GaCo9Sr2 in Cmmm was studied in ML-r²SCAN, where its estimated Eg equals 0.00 eV.
Within ML-r2SCAN+rVV10, non-crystalline Si0.83Zr0.17O1.195N0.537 (remark: a learned potential made the glass) is found to have a modulus of elasticity of 115 GPa.
Within an ML model of a dielectric-dependent hybrid with spin–orbit coupling, the PbTiO3–La0.5Y0.5LuO3 heterointerface, (001) orientation, at the in-plane lattice constant of SrTiO3 (remark: this method failed a lab check) is found to have a barrier height for holes going from PbTiO3 to La0.5Y0.5LuO3 of 0.58 eV.
Within ML-r²SCAN, the (0 1 0) face of NbCuO3 in C2/m is found to have a surface energy per unit area of 0.68 J m-2.
TiAgO4 in P-1 was studied in ML-r2SCAN+U, where its estimated Eg equals 0.45 eV.
NaSr4Ag6P2O18 in C2 was studied in ML-r2SCAN+U (remark: without LO-TO splitting), where its highest phonon wavenumber at q = 0 (without LO–TO splitting) equals 986 1/cm.
Cd5Zn7SbAs3Se14S4 in P-1 was studied in ML-HSE06, where its estimated Eg equals 1.89 eV.
ML HfSe2 supported on IrTe2 was studied in ML-r2SCAN+rVV10, where its unrelaxed separation energy per unit area equals 0.28 J m-2.
Within ML-r²SCAN, Rh6Ir2In3ZnMg8 in Immm is found to have an estimated Eg of 0.00 eV.
Within ML-r²SCAN, non-crystalline 29.1Y2O3–28.3Al2O3–20.5TiO2–22SiO2 (mol%) (remark: a learned potential made the glass) is found to have an estimated electronic gap counting tail states of 3.52 eV.
Within ML-r²SCAN, the (3 1 0) face of Ga3Fe2Mn in C2/m is found to have an electron work function of 4.53 eV.
Sc4SrO7 in Pmn2_1 was studied in ML-r²SCAN, where its εs equals 20.8.
non-crystalline 33ZnO–28ZrO2–20HfO2–19TiO2 (mol%) was studied in ML-r2SCAN+rVV10 (remark: a learned potential made the glass), where its E_form equals -3.09 eV/atom.
non-crystalline 89.2SiO2–8.2ZrO2–2.6Al2O3 (mol%) was studied in ML-r2SCAN+rVV10 (remark: a learned potential made the glass), where its modulus of elasticity equals 67 GPa.
the AgTa0.75Nb0.25O3–SrHfO3 heterointerface, (001) orientation, at the in-plane lattice constant of Ba0.5Sr0.5HfO3 was studied in an ML model of a dielectric-dependent hybrid with spin–orbit coupling (remark: this method failed a lab check), where its barrier height for holes going from AgTa0.75Nb0.25O3 to SrHfO3 equals 1.07 eV.
BiPO4 in I41/a was studied in ML-G0W0 with spin-orbit coupling, where its estimated Eg equals 5.07 eV.